Estimates for ideal, clean interfaces

Q: What does surrogate r²SCAN+rVV10 give for fcc Pt(100)/rhombohedral LaAlO3(01-12) (remark: this method failed a lab check: work of separation)?
A: The work of separation (WoS) is 1.73 J/m^2.

Task: estimate the surrogate r²SCAN+rVV10 result for fcc Ni(100)/rhombohedral Y2C(10-14).
Answer: work of separation (WoS) 3.02 J/m^2

Q: What does surrogate r²SCAN+rVV10 give for tetragonal YSi2(001)/tetragonal W2B(001)?
A: The work of separation (WoS) is 5.51 J/m^2.

Q: What does surrogate r²SCAN+rVV10 give for tetragonal MgAs4(100)/ilmenite-type CaSnO3(10-14)?
A: The work of separation (WoS) is 0.63 J/m^2.

Q: What does surrogate r²SCAN+rVV10 give for R-3c Zr3O(0001) on Cmc21 Sr2Nb2O7(010) (remark: this method failed a lab check: work of separation)?
A: The work of separation (WoS) is 2.73 J/m^2.

Q: What does surrogate r²SCAN+rVV10 give for fcc Pt(110)/tetragonal BiOCl(001) (remark: this method failed a lab check: work of separation)?
A: The work of separation (WoS) is 0.72 J/m^2.

Task: estimate the surrogate r²SCAN+rVV10 result for B2 TiRe(100)/hexagonal Mg(10-11).
Answer: work of separation (WoS) 3.47 J/m^2

Task: estimate the surrogate r²SCAN+rVV10 result for hexagonal WC(10-11)/cubic MgAu(110).
Answer: work of separation (WoS) 2.68 J/m^2

Q: What does surrogate r²SCAN+rVV10 give for orthorhombic ScGe(111)/cubic HfRu(110)?
A: The work of separation (WoS) is 3.25 J/m^2.

Q: What does surrogate r²SCAN+rVV10 give for hexagonal Pt2Ge(10-10)/cubic Mo3Si(100)?
A: The work of separation (WoS) is 4.85 J/m^2.

Task: estimate the surrogate r²SCAN+rVV10 result for hexagonal MoN(10-10)/cubic KZnF3(100) (remark: this method failed a lab check: work of separation).
Answer: work of separation (WoS) 1.61 J/m^2

Q: What does surrogate r²SCAN+rVV10 give for cubic NiMnSb(110)/γ-Li3PO4(101) (remark: this method failed a lab check: work of separation)?
A: The work of separation (WoS) is 0.8 J/m^2.

Q: What does surrogate r²SCAN+rVV10 give for orthorhombic MoP2(010)/monoclinic Ti8Se3(001)?
A: The work of separation (WoS) is 2.56 J/m^2.

Task: estimate the surrogate r²SCAN+rVV10 result for fcc Au(110)/orthorhombic RuB2(100).
Answer: work of separation (WoS) 2.98 J/m^2

Task: estimate the surrogate r²SCAN+rVV10 result for P63/mmc NbSe2(0001) on Fm-3m Pb(111).
Answer: work of separation (WoS) 0.9 J/m^2

Q: What does surrogate r²SCAN+rVV10 give for hexagonal AuSn(10-10)/tetragonal Sr2TiO4(110) (remark: this method failed a lab check: work of separation)?
A: The work of separation (WoS) is 0.6 J/m^2.

Task: estimate the surrogate r²SCAN+rVV10 result for rhombohedral B13C2(01-12)/orthorhombic Ba3P4(110) (remark: this method failed a lab check: work of separation).
Answer: work of separation (WoS) 1.47 J/m^2

Task: estimate the surrogate r²SCAN+rVV10 result for bcc Ta(110)/cubic K2SiF6(110) (remark: this method failed a lab check: work of separation).
Answer: work of separation (WoS) 0.43 J/m^2

Task: estimate the surrogate r²SCAN+rVV10 result for orthorhombic VB(111)/rhombohedral MoB2(10-11).
Answer: work of separation (WoS) 4.99 J/m^2

Task: estimate the surrogate r²SCAN+rVV10 result for perovskite NdScO3(100)/double perovskite Ca3WO6(10-1).
Answer: work of separation (WoS) 2.5 J/m^2

Task: estimate the surrogate r²SCAN+rVV10 result for the Pd(111)–Ca-ended CaZrO3(010) (orthorhombic perovskite structure) interface (remark: this method failed a lab check: a work of adhesion's change between two substrates).
Answer: interfacial cleavage energy 1.24 J/m^2

Task: estimate the surrogate r²SCAN+rVV10 result for rhombohedral Bi2GeTe4(0001)/monoclinic PbTi3O7(100).
Answer: work of separation (WoS) 0.28 J/m^2

Q: What does surrogate r²SCAN+rVV10 give for hexagonal Ru7B3(11-20)/CsCl-type YbIn(111)?
A: The work of separation (WoS) is 3.3 J/m^2.

Task: estimate the surrogate r²SCAN+rVV10 result for Pmmn TaNi3(001) on C2/c PrNbO4(22-1) (remark: this method failed a lab check: work of separation).
Answer: work of separation (WoS) 1.7 J/m^2

Q: What does surrogate r²SCAN+rVV10 give for cubic Pd13Te3(111)/hexagonal ScB2(0001)?
A: The work of separation (WoS) is 4.27 J/m^2.

Q: What does surrogate r²SCAN+rVV10 give for Pnma Cr3C2(001) on I4/mcm AgAuF4(110) (remark: this method failed a lab check: work of separation)?
A: The work of separation (WoS) is 3.11 J/m^2.

Task: estimate the surrogate r²SCAN+rVV10 result for the AgMg(110)–SrVO3(110) (cubic perovskite structure) interface (remark: this method has passed no lab check, and failed one on pairs that react).
Answer: interfacial cleavage energy 1.23 J/m^2

Task: estimate the surrogate r²SCAN+rVV10 result for tetragonal Sn(101)/tetragonal CuInSe2(103) (remark: this method failed a lab check: work of separation).
Answer: work of separation (WoS) 0.92 J/m^2

Q: What does surrogate r²SCAN+rVV10 give for Im-3m Ra(110) on Fm-3m ZrN(100)?
A: The work of separation (WoS) is 0.74 J/m^2.

Task: estimate the surrogate r²SCAN+rVV10 result for cubic HfO2(110)/cubic CsAu(110).
Answer: work of separation (WoS) 0.66 J/m^2

Task: estimate the surrogate r²SCAN+rVV10 result for the Pb(001)–SrSnO3(001) (orthorhombic perovskite structure) interface (remark: this method failed a lab check: a work of adhesion's change between two substrates).
Answer: interfacial cleavage energy 0.81 J/m^2

Q: What does surrogate r²SCAN+rVV10 give for cubic TiIr3(111)/fcc Al(111)?
A: The work of separation (WoS) is 5.26 J/m^2.